Estimates, from a fitted model

ML-estimated c-axis length [Å]
SrPPt<sub>2.43</sub>Pd<sub>0.57</sub> (P4/nmm) | 5.96
Ce<sub>0.55</sub>Lu<sub>0.45</sub>VO<sub>4</sub> (I4<sub>1</sub>/amd) | 6.29
Gd<sub>2</sub>(CuGa)<sub>5</sub> (P6/mmm) | 6.38
Cs<sub>2</sub>SrCr<sub>2</sub>O<sub>8</sub> (R-3m) | 17.46
HoOs<sub>2</sub>Ge<sub>2</sub> (I4/mmm) | 9.79
MnCu (P4/mmm) | 3.338
Eu<sub>3</sub>BPO<sub>7</sub> (P6<sub>3</sub>mc) | 7.58
samarium platinum antimonide (SmPt2Sb2) (#129) | 10.37
Sc<sub>3</sub>Mn<sub>3</sub>Sn<sub>7</sub>Ge<sub>5</sub> (P6<sub>3</sub>/mmc) | 8.59
Ca<sub>3</sub>CoRhS<sub>6</sub> (R-3c) | 11.05
Dy<sub>2</sub>Ni<sub>2</sub>In<sub>0.68</sub>Ga<sub>0.32</sub> (P4/mbm) | 4.158
LuAgAs2 (P4/nmm) | 9.26
LaAg0.5Au0.5Sb2 (P4/nmm) | 11.63
CeGaSi (P6<sub>3</sub>/mmc) | 11.99
SmMgSeF (P4/nmm) | 10.56
BiCaFS<sub>3</sub>Sr (P4/nmm) | 15.74
K<sub>2</sub>H<sub>4</sub>Pd (I4/mmm) | 9.60
Ca3Al0.83Co1.17O6 (R-3c) | 13.88
Ag<sub>3</sub>Sb<sub>0.11</sub>As<sub>0.89</sub>S<sub>3</sub> (R3c) | 9.15
In0.7Sc0.946Al7.3Fe3.934 (I4/mmm) | 5.78
Yb<sub>0.9</sub>Ca<sub>0.1</sub>H<sub>4</sub>N<sub>2</sub> (I4<sub>1</sub>/amd) | 11.50
Hf2SnGa8 (P4/mmm) | 10.79
KCoO (I4/mmm) | 9.49
LaSnPd (P-62m) | 4.513
Sr2F2Fe2OSe0.2S1.8 (I4/mmm) | 18.99
Zr(Fe<sub>3</sub>Si<sub>2</sub>)<sub>2</sub> (R-3m) | 8.37
Ho1.02Y0.98Ni0.95Si2.95 (P6/mmm) | 6.12
silver mercury tin telluride (Ag2HgSnTe4) (#121) | 12.71
NdIrIn (P-62m) | 4.175
Rb<sub>3</sub>V<sub>2</sub>Cl<sub>9</sub> (P6<sub>3</sub>/mmc) | 12.05
CaZnSi (P6<sub>3</sub>mc) | 7.88
K<sub>2</sub>SeMo<sub>3</sub>O<sub>12</sub> (P6<sub>3</sub>) | 10.38